About these data: all values are estimated by a machine-learned model of the named method and are neither calculated nor measured. Some random noise has been added.

We consider the defect in Ge (Fd-3m) made by adding Zr at an interstitial site to the B3V complex (remark: all defects neutral), for which the ML-HSE06 interstitial trapping energy is 4.83 eV.
The predicted work of adhesion (energy per area to part the interface into relaxed surfaces, leaving the impurity where the energy is lower) for an interface holding 9.9e14 atoms/cm² of F between Tl(0001) and lithium niobate-type LiTaO3(10-10) (remark: not checked against measurements), using ML-r2SCAN, is about 0.7 J/m2.
The table lists the ML-HSE06 binding energy (neutral pair relative to its separate neutral parts, positive if bound) for one Cr atom in an interstitial position and Au at an interstitial site in adjacent positions in the HfO2 (P21/c) lattice as 2.9 eV.
What does ML-HSE06 give for the defect binding energy (pair and separate parts all uncharged, positive means bound) of Se on the O sublattice and one N atom in place of a host O atom in adjacent positions in the ZnO lattice? about -0.20 eV.
If you need the neutral complex binding energy for AlAs (F-43m) with Sr occupying one Al site sitting right next to the Ru_i defect, ML-HSE06 gives 2.14 eV.
When W(110) on rock salt-type TiC(110) with F at an areal density of 3.2 nm^-2 trapped beneath the film (remark: this method has passed no lab check, and failed one on pairs that react) is treated with ML-r2SCAN+rVV10, the relaxed work of adhesion is 3.2 J/m².
Based on ML-r2SCAN, the interfacial work of separation for the CuZn(110)-on-rock salt-type TaN(001) interface carrying H at a coverage of 0.20 ML (remark: not checked against measurements) is estimated at 1.40 J/m².
According to ML-r2SCAN, the dopant segregation energy for the Ag interstitial at the buried interface of Ta2B (relaxed from COD 1511330)-covered Si(110) (remark: an idealized interface) equals -1.70 eV.
If ML-r2SCAN is used for one As atom in place of a host Si atom at the boundary between Si(110) and a film of Be (remark: an idealized interface), the resulting segregation energy (dopant energy at the best interface site minus that inside the semiconductor) is -0.9 eV.
As for Be on the Ga sublattice directly beside the N interstitial in GaSb, the binding energy (energy released when two neutral defects form a neutral pair) with ML-HSE06 comes out at 1.51 eV.
The ML-HSE06 data give the defect binding energy (pair and separate parts all uncharged, positive means bound) for the W vacancy and one S atom in an interstitial position side by side in WS2 (P63/mmc) as 2.39 eV.
ML-r2SCAN puts the dopant segregation energy for Ga on the Si sublattice located at the Si(001)/Nb boundary (remark: an idealized interface) at -1.0 eV.
This section concerns the nearest-neighbour pair of a single Mo interstitial and a substitutional La atom in silicon, whose complex binding energy (sum of the two neutral formation energies minus that of the neutral pair) in ML-HSE06 is 2.4 eV.
The relaxed separation work (lower of the values for leaving the impurity on the film or on the substrate) that ML-r2SCAN assigns to a layer of In(101) on a substrate of Al2O3(0001) (corundum structure) with 7.7e14 N atoms per square centimetre sandwiched between them (remark: not checked against measurements) is 1.5 J/m².
